Al2CS in I-42d was studied in ML-r2SCAN (remark: without LO-TO splitting), where its highest-frequency Γ mode without LO–TO splitting equals 737 1/cm.

Within ML-r2SCAN+rVV10, the La-terminated La₂SiO₅(010)/Mg(0001) interface (remark: this method failed a lab check) is found to have a work of interfacial separation per unit area of 0.76 J m⁻².